ML-r2SCAN+rVV10 with HSE06 band edges predicts that SiO$_{2}$(10$\bar{1}$0) [P3$_{2}$21] covered by Ho(0001) [P6$_{3}$/mmc] (remark: this method failed a lab check; 4f levels left out) has a φ$_{Bn}$ of 2.37 eV.
ML-r2SCAN+rVV10 with HSE06 band edges gives SrN$_{2}$O$_{6}$(100) [Pa$\bar{3}$] covered by MoC(10$\bar{1}$0) [P$\bar{6}$m2] (remark: this method failed a lab check) a φ$_{Bn}$ of 1.72 eV.
ML-r2SCAN+rVV10 with HSE06 band edges gives Pm-3m VRh3(100) on Pnma SrHfO3(010) (remark: this method failed a lab check) a φ$_{Bn}$ of 2.01 eV.
ML-r2SCAN+rVV10 with HSE06 band edges gives Cu$_{2}$CdSnTe$_{4}$(101) [I$\bar{4}$2m] covered by CuTe(001) [Pmmn] (remark: this method failed a lab check) a φ$_{Bn}$ of 0.28 eV.
ML-r2SCAN+rVV10 with HSE06 band edges gives SrSi$_{6}$N$_{8}$(100) [Imm2] covered by Ti$_{3}$AlN(100) [Pm$\bar{3}$m] (remark: this method failed a lab check) a φ$_{Bn}$ of 1.54 eV.
ML-r2SCAN+rVV10 with HSE06 band edges predicts that BiNbO$_{4}$(100) [Pnna] covered by TaN(10$\bar{1}$1) [P$\bar{6}$m2] (remark: this method failed a lab check) has a φ$_{Bn}$ of 0.80 eV.
ML-r2SCAN+rVV10 with HSE06 band edges gives Pm-3m ThTe(111) on Fm-3m BaS(100) (remark: this method failed a lab check) a φ$_{Bn}$ of 0.03 eV.
ML-r2SCAN+rVV10 with HSE06 band edges predicts that P-3m1 Sc2C(0001) on R-3c Ga2O3(0001) (remark: this method failed a lab check) has a φ$_{Bn}$ of 0.01 eV.
ML-r2SCAN+rVV10 with HSE06 band edges predicts that CdS(111)A [F$\bar{4}$3m] covered by SrPd$_{5}$(10$\bar{1}$0) [P6/mmm] (remark: this method failed a lab check) has a φ$_{Bn}$ of 0.32 eV.
ML-r2SCAN+rVV10 with HSE06 band edges predicts that BiI$_{3}$(01$\bar{1}$2) [R$\bar{3}$] covered by CoGa(110) [Pm$\bar{3}$m] (remark: this method failed a lab check) has a φ$_{Bn}$ of 0.39 eV.
ML-r2SCAN+rVV10 with HSE06 band edges gives AgAlTe$_{2}$(110) [I$\bar{4}$2d] covered by TiRe(110) [Pm$\bar{3}$m] (remark: this method failed a lab check) a φ$_{Bn}$ of 0.78 eV.
ML-r2SCAN+rVV10 with HSE06 band edges gives Cu$_{2}$HgSiTe$_{4}$(001) [I$\bar{4}$2m] covered by WC(11$\bar{2}$0) [P$\bar{6}$m2] (remark: this method failed a lab check) a φ$_{Bn}$ of 0.39 eV.
ML-r2SCAN+rVV10 with HSE06 band edges predicts that SrV$_{2}$O$_{6}$(001) [Pnma] covered by Ni$_{3}$B(011) [Pnma] (remark: this method failed a lab check) has a φ$_{Bn}$ of 0.67 eV.
ML-r2SCAN+rVV10 with HSE06 band edges gives Te(10$\bar{1}$0) [P3$_{1}$21] covered by NiB(010) [Cmcm] (remark: this method failed a lab check) a φ$_{Bn}$ of 0.30 eV.
ML-r2SCAN+rVV10 with HSE06 band edges predicts that La$_{2}$Si$_{2}$O$_{7}$(011) [P2$_{1}$/c] covered by FeNi(001) [P4/mmm] (remark: this method failed a lab check) has a φ$_{Bn}$ of 3.03 eV.
ML-r2SCAN+rVV10 with HSE06 band edges gives HgCdO$_{2}$(100) [C2/m] covered by PdTe(10$\bar{1}$1) [P6$_{3}$/mmc], coincidence cell 2 (remark: this method failed a lab check) a φ$_{Bn}$ of 0.25 eV.
ML-r2SCAN+rVV10 with HSE06 band edges gives Pm-3m LaZn(100) on P42/nmc ZrO2(100), fit 4 (remark: this method failed a lab check) a φ$_{Bn}$ of 0.93 eV.
ML-r2SCAN+rVV10 with HSE06 band edges gives SrGa$_{4}$O$_{7}$(110) [C2/c] covered by Co(0001) [P6$_{3}$/mmc] (remark: this method failed a lab check) a φ$_{Bn}$ of 0.91 eV.
ML-r2SCAN+rVV10 with HSE06 band edges predicts that YNiBi(110) [F$\bar{4}$3m] covered by Ta$_{2}$AlC(0001) [P6$_{3}$/mmc] (remark: this method failed a lab check) has a φ$_{Bn}$ of 0.06 eV.
ML-r2SCAN+rVV10 with HSE06 band edges predicts that Fd-3m YRh2(110) on I4/mmm Bi2O2Se(112) (remark: this method failed a lab check) has a φ$_{Bn}$ of -0.46 eV.
ML-r2SCAN+rVV10 with HSE06 band edges predicts that Pm-3m Fe4N(110) on Pm-3m K3AuO(110) (remark: this method failed a lab check) has a φ$_{Bn}$ of 0.03 eV.
ML-r2SCAN+rVV10 with HSE06 band edges predicts that ZnSb$_{2}$O$_{6}$(100) [P4$_{2}$/mnm] covered by ZrSi$_{2}$(010) [Cmcm] (remark: this method failed a lab check) has a φ$_{Bn}$ of -0.60 eV.
ML-r2SCAN+rVV10 with HSE06 band edges predicts that BaTe(100) [Fm$\bar{3}$m] covered by MgAu(110) [Pm$\bar{3}$m] (remark: this method failed a lab check) has a φ$_{Bn}$ of 0.53 eV.
ML-r2SCAN+rVV10 with HSE06 band edges predicts that NaCl(100) [Fm$\bar{3}$m] covered by ThNi$_{2}$(10$\bar{1}$0) [P6/mmm] (remark: this method failed a lab check) has a φ$_{Bn}$ of 2.20 eV.